ML estimates.

an ML model of a dielectric-dependent hybrid + spin-orbit coupling predicts that the interface of PbHf0.25Sn0.75O3 with Ba0.5Sr0.5Zr0.25Hf0.75O3 on Ba0.5Pb0.5TiO3(001) (remark: this method failed a lab check) has a conduction band step from PbHf0.25Sn0.75O3 to Ba0.5Sr0.5Zr0.25Hf0.75O3 of 1.57 eV. an ML model of a dielectric-dependent hybrid + spin-orbit coupling predicts that the interface of β-(Al0.25Ga0.75)2O3 with β-Al0.5In0.5GaO3 on β-AlGaO3(−201) (remark: this method failed a lab check) has a conduction band step from β-Al0.5Ga1.5O3 to β-Al0.5In0.5GaO3 of -0.37 eV. an ML model of a dielectric-dependent hybrid + spin-orbit coupling gives Sr0.5Pb0.5ZrO3/CaSnO3 on SrTiO3(001) (remark: this method failed a lab check) a conduction band step from Sr0.5Pb0.5ZrO3 to CaSnO3 of -0.67 eV. an ML model of a dielectric-dependent hybrid + spin-orbit coupling predicts that the interface of β-Al0.75In0.25GaO3 with β-(Al0.25Ga0.75)2O3 on β-Ga2O3(010) (remark: this method failed a lab check) has a conduction band step from β-Al0.75In0.25GaO3 to β-Al0.5Ga1.5O3 of -0.04 eV. an ML model of a dielectric-dependent hybrid + spin-orbit coupling gives the interface of NaSbO3 with Ca0.5Pb0.5Sn0.5Ti0.5O3 on KNbO3(001) (remark: this method failed a lab check) a conduction band step from NaSbO3 to Ca0.5Pb0.5Sn0.5Ti0.5O3 of 2.24 eV. an ML model of a dielectric-dependent hybrid + spin-orbit coupling predicts that β-Al1.5Ga0.5O3/β-Al0.25In0.25Ga1.5O3 on β-Al0.25In0.25Ga1.5O3(−201) (remark: this method failed a lab check) has a conduction band step from β-Al1.5Ga0.5O3 to β-Al0.25In0.25Ga1.5O3 of -1.04 eV. an ML model of a dielectric-dependent hybrid + spin-orbit coupling predicts that β-Al0.5In0.25Ga1.25O3/β-Al1.5Ga0.5O3 on β-AlGaO3(001) (remark: this method failed a lab check) has a conduction band step from β-Al0.5In0.25Ga1.25O3 to β-Al1.5Ga0.5O3 of 1.23 eV. an ML model of a dielectric-dependent hybrid + spin-orbit coupling gives the interface of BaHf0.5Ge0.5O3 with NaSbO3 on BiAl0.75Sc0.25O3(001) (remark: this method failed a lab check) a conduction band step from BaHf0.5Ge0.5O3 to NaSbO3 of -3.38 eV. an ML model of a dielectric-dependent hybrid + spin-orbit coupling gives the interface of NaSbO3 with Ca0.5Pb0.5SnO3 on NdGaO3(001) (remark: this method failed a lab check) a conduction band step from NaSbO3 to Ca0.5Pb0.5SnO3 of 1.69 eV. an ML model of a dielectric-dependent hybrid + spin-orbit coupling predicts that SrZr0.25Sn0.75O3/LaAl0.5In0.5O3 on Ba0.5Pb0.5TiO3(001) (remark: this method failed a lab check) has a conduction band step from SrZr0.25Sn0.75O3 to LaAl0.5In0.5O3 of 1.27 eV. an ML model of a dielectric-dependent hybrid + spin-orbit coupling predicts that the interface of KTaO3 with Ba0.5Pb0.5TiO3 on CaTi0.75Ge0.25O3(001) (remark: this method failed a lab check) has a conduction band step from KTaO3 to Ba0.5Pb0.5TiO3 of -0.10 eV. an ML model of a dielectric-dependent hybrid + spin-orbit coupling gives the interface of β-Ga2O3 with β-(Al0.75In0.25)2O3 on β-Al0.25In0.5Ga1.25O3(010) (remark: this method failed a lab check) a conduction band step from β-Ga2O3 to β-Al1.5In0.5O3 of 0.87 eV. an ML model of a dielectric-dependent hybrid + spin-orbit coupling predicts that the interface of β-Ga2O3 with β-(Al0.125Ga0.875)2O3 on β-Al0.25In0.25Ga1.5O3(001) (remark: this method failed a lab check) has a conduction band step from β-Ga2O3 to β-Al0.25Ga1.75O3 of 0.18 eV. an ML model of a dielectric-dependent hybrid + spin-orbit coupling gives the interface of La0.5Bi0.5Ga0.5In0.5O3 with Sr0.5Pb0.5SnO3 on Sr0.5Pb0.5Zr0.75Ti0.25O3(001) (remark: this method failed a lab check) a conduction band step from La0.5Bi0.5Ga0.5In0.5O3 to Sr0.5Pb0.5SnO3 of -0.86 eV. an ML model of a dielectric-dependent hybrid + spin-orbit coupling predicts that the interface of K0.5Na0.5SbO3 with SrSnO3 on La0.5Y0.5Ga0.25Sc0.75O3(001) (remark: this method failed a lab check) has a conduction band step from K0.5Na0.5SbO3 to SrSnO3 of 2.33 eV. an ML model of a dielectric-dependent hybrid + spin-orbit coupling predicts that the interface of β-(Al0.375Ga0.625)2O3 with β-AlGaO3 on β-Al0.75In0.5Ga0.75O3(−201) (remark: this method failed a lab check) has a conduction band step from β-Al0.75Ga1.25O3 to β-AlGaO3 of 0.25 eV. an ML model of a dielectric-dependent hybrid + spin-orbit coupling predicts that the interface of Sr0.5Pb0.5ZrO3 with PbSnO3 on KNb0.5Sb0.5O3(001) (remark: this method failed a lab check) has a conduction band step from Sr0.5Pb0.5ZrO3 to PbSnO3 of -1.45 eV. an ML model of a dielectric-dependent hybrid + spin-orbit coupling predicts that the interface of LaSc0.75Y0.25O3 with LaSc0.5In0.5O3 on LaInO3(001) (remark: this method failed a lab check) has a conduction band step from LaSc0.75Y0.25O3 to LaSc0.5In0.5O3 of 0.10 eV. an ML model of a dielectric-dependent hybrid + spin-orbit coupling predicts that the interface of β-Al0.5In0.25Ga1.25O3 with β-(Al0.625Ga0.375)2O3 on β-In0.25Ga1.75O3(−201) (remark: this method failed a lab check) has a conduction band step from β-Al0.5In0.25Ga1.25O3 to β-Al1.25Ga0.75O3 of 0.67 eV. an ML model of a dielectric-dependent hybrid + spin-orbit coupling predicts that β-Al0.75In0.5Ga0.75O3/β-Al1.5Ga0.5O3 on β-Al0.75Ga1.25O3(−201) (remark: this method failed a lab check) has a conduction band step from β-Al0.75In0.5Ga0.75O3 to β-Al1.5Ga0.5O3 of 1.15 eV. an ML model of a dielectric-dependent hybrid + spin-orbit coupling predicts that the interface of β-Al0.5In0.25Ga1.25O3 with β-Al1.5In0.25Ga0.25O3 on β-Al0.5Ga1.5O3(010) (remark: this method failed a lab check) has a conduction band step from β-Al0.5In0.25Ga1.25O3 to β-Al1.5In0.25Ga0.25O3 of 0.76 eV. an ML model of a dielectric-dependent hybrid + spin-orbit coupling gives the interface of PbZrO3 with KTaO3 on LaScO3(001) (remark: this method failed a lab check) a conduction band step from PbZrO3 to KTaO3 of -0.60 eV. an ML model of a dielectric-dependent hybrid + spin-orbit coupling gives BaZrO3/PbTiO3 on KTaO3(001) (remark: this method failed a lab check) a conduction band step from BaZrO3 to PbTiO3 of -1.46 eV. an ML model of a dielectric-dependent hybrid + spin-orbit coupling gives the interface of YGaO3 with La0.5Bi0.5AlO3 on SrTiO3(001) (remark: this method failed a lab check) a conduction band step from YGaO3 to La0.5Bi0.5AlO3 of -1.30 eV.